| Formula | Theory | Remark | Result |
|---|---|---|---|
| β-Al0.5Ga1.5O3/β-Al1.5In0.5O3 on β-Al1.5In0.25Ga0.25O3(001) | an ML model of a dielectric-dependent hybrid with spin–orbit coupling | this method failed a lab check | barrier height for electrons going from β-Al0.5Ga1.5O3 to β-Al1.5In0.5O3 0.37 eV |
| AgNbO3/BaZrO3 heterostructure, strained to SrZrO3 (001) | an ML model of a dielectric-dependent hybrid with spin–orbit coupling | this method failed a lab check | barrier height for electrons going from AgNbO3 to BaZrO3 2.07 eV |